Estimates for ideal, clean interfaces

Crystal  Functional  Remark  Work of separation [J/m²]
film of cubic FeNi₃ (110) on trigonal La₂O₃ (0001)  estimated r²SCAN+rVV10  this method failed a lab check: work of separation  1.92
film of cubic PtIn₂ (111) on cubic YPt₂ (100)  estimated r²SCAN+rVV10  -  2.45
film of hexagonal ScAl₃C₃ (0001) on tetragonal MgF₂ (110)  estimated r²SCAN+rVV10  -  1.08
film of tetragonal Cr₅B₃ (101) on cubic Cu₃NbSe₄ (110)  estimated r²SCAN+rVV10  this method failed a lab check: work of separation  1.94